Surrogate-model predictions

{"formula": "hexagonal SrIn2P2(0001) deposited on cubic ZnSe(111)A", "xc": "ML-estimated r²SCAN+rVV10", "separation work [J/m²]": 1.1}
{"formula": "orthorhombic BaAg2(011) deposited on tetragonal Mo5Ge3(101)", "xc": "ML-estimated r²SCAN+rVV10", "separation work [J/m²]": 1.76}
{"formula": "Ba(110) bonded to Nb2O5(111)", "xc": "ML-estimated r²SCAN+rVV10", "remark": "this method failed a lab check: a work of adhesion's change between two substrates", "ideal work of separation (W_sep) [J/m²]": 1.93}
{"formula": "hexagonal VB2(10-11) deposited on orthorhombic GeS(100)", "xc": "ML-estimated r²SCAN+rVV10", "remark": "this method failed a lab check: work of separation", "separation work [J/m²]": 0.82}
{"formula": "Cd(0001) bonded to NaCl(110)", "xc": "ML-estimated r²SCAN+rVV10", "remark": "this method failed a lab check: a work of adhesion's change between two substrates", "ideal work of separation (W_sep) [J/m²]": 0.34}
{"formula": "α-Al(100) deposited on cubic MgSe2(100)", "xc": "ML-estimated r²SCAN+rVV10", "remark": "this method failed a lab check: work of separation", "separation work [J/m²]": 1.48}
{"formula": "bcc Nb(110) deposited on rhombohedral Bi2Te2Se(0001)", "xc": "ML-estimated r²SCAN+rVV10", "remark": "this method failed a lab check: work of separation", "separation work [J/m²]": 2.15}
{"formula": "α-Al(110) deposited on A15 Nb3Au(110)", "xc": "ML-estimated r²SCAN+rVV10", "separation work [J/m²]": 3.71}
{"formula": "cubic PtAl(110) deposited on orthorhombic Mo2C(010)", "xc": "ML-estimated r²SCAN+rVV10", "separation work [J/m²]": 3.63}
{"formula": "orthorhombic Ag2SiO3(010) deposited on monoclinic MgWO4(010)", "xc": "ML-estimated r²SCAN+rVV10", "separation work [J/m²]": 0.81}
{"formula": "tetragonal ZnSnP2(100) deposited on cubic Ge(100)", "xc": "ML-estimated r²SCAN+rVV10", "separation work [J/m²]": 1.37}
{"formula": "orthorhombic PdSi(011) deposited on cubic Ir(111)", "xc": "ML-estimated r²SCAN+rVV10", "separation work [J/m²]": 3.76}
{"formula": "L12 Ni3Si(100) deposited on cubic RbI(100)", "xc": "ML-estimated r²SCAN+rVV10", "remark": "this method failed a lab check: work of separation", "separation work [J/m²]": 0.78}
{"formula": "orthorhombic HfGeTe4(010) deposited on tetragonal BaTiO3(110)", "xc": "ML-estimated r²SCAN+rVV10", "separation work [J/m²]": 0.4}
{"formula": "L12 HfIr3(111) deposited on hexagonal MoN(11-20)", "xc": "ML-estimated r²SCAN+rVV10", "separation work [J/m²]": 4.53}
{"formula": "P63/mmc V2GaC(10-10) on P63/mmc AgAlO2(10-10)", "xc": "ML-estimated r²SCAN+rVV10", "remark": "this method failed a lab check: work of separation", "separation work [J/m²]": 1.6}
{"formula": "orthorhombic NiGe(001) deposited on rhombohedral PdCoO2(0001)", "xc": "ML-estimated r²SCAN+rVV10", "separation work [J/m²]": 4.16}
{"formula": "fcc Pd(111) deposited on tetragonal Ni2B(101)", "xc": "ML-estimated r²SCAN+rVV10", "separation work [J/m²]": 4.18}
{"formula": "Mo(110) bonded to diamond-structured C(001)", "xc": "ML-estimated r²SCAN+rVV10", "remark": "this method failed its lab check", "ideal work of separation (W_sep) [J/m²]": 4.22}
{"formula": "hexagonal NbSi2(0001) deposited on rhombohedral NiTiO3(0001)", "xc": "ML-estimated r²SCAN+rVV10", "remark": "this method failed a lab check: work of separation", "separation work [J/m²]": 1.9}
{"formula": "cubic Fe(110) deposited on orthorhombic Rb2PtS2(001)", "xc": "ML-estimated r²SCAN+rVV10", "remark": "this method failed a lab check: work of separation", "separation work [J/m²]": 0.51}
{"formula": "marcasite-type OsSb2(110) deposited on rhombohedral Ba2PCl(10-14)", "xc": "ML-estimated r²SCAN+rVV10", "separation work [J/m²]": 0.94}
{"formula": "Imma Zn2SnO4(100) [spinel (110)] on Fd-3m MgRh2O4(110)", "xc": "ML-estimated r²SCAN+rVV10", "separation work [J/m²]": 3.79}
{"formula": "tetragonal W2B(101) deposited on tetragonal ZnGa2Se4(100)", "xc": "ML-estimated r²SCAN+rVV10", "remark": "this method failed a lab check: work of separation", "separation work [J/m²]": 1.88}
{"formula": "P-4m2 Ga2AsP(100) [zincblende (110)] on P63/mmc WS2(0001)", "xc": "ML-estimated r²SCAN+rVV10", "separation work [J/m²]": 0.26}
{"formula": "trigonal Ag2F(10-10) deposited on cubic CaS(100)", "xc": "ML-estimated r²SCAN+rVV10", "remark": "this method failed a lab check: work of separation", "separation work [J/m²]": 1.21}
{"formula": "B2 VTc(100) deposited on rhombohedral RbErS2(10-14)", "xc": "ML-estimated r²SCAN+rVV10", "remark": "this method failed a lab check: work of separation", "separation work [J/m²]": 1.54}
{"formula": "P42/mnm TiO2(101) on R-3m AgScO2(0001)", "xc": "ML-estimated r²SCAN+rVV10", "separation work [J/m²]": 0.74}
{"formula": "rhombohedral NaErS2(0001) deposited on zircon-type HfSiO4(100)", "xc": "ML-estimated r²SCAN+rVV10", "separation work [J/m²]": 0.42}
{"formula": "Fd-3m MgCu2(110) on Pnma LaInO3(001)", "xc": "ML-estimated r²SCAN+rVV10", "remark": "this method failed a lab check: work of separation", "separation work [J/m²]": 1.72}
{"formula": "trigonal IrGe4(0001) deposited on MAX-phase Zr2InN(0001)", "xc": "ML-estimated r²SCAN+rVV10", "separation work [J/m²]": 3.85}
{"formula": "β-Mn-type Mo3Al2C(100) deposited on tetragonal Sr4As2O(001)", "xc": "ML-estimated r²SCAN+rVV10", "remark": "this method failed a lab check: work of separation", "separation work [J/m²]": 1.85}